Sr2ScSb4Ir2Rh (space group No. 1) by ML-r²SCAN → reflectance at 650 nm 44 %
SrPt3Ge (space group Cmcm) by ML-r²SCAN → quasi-static Q_LSPR (−ε_1/ε_2) at 633 nm 0.1